Sn incorporated on the O sublattice in Ba₂SrTeO₆ (No. 148) was studied in ML-DD-RSH-CAM (remark: further charges may be stable), where its transition level above valence band (+1/0) equals 4.3 eV.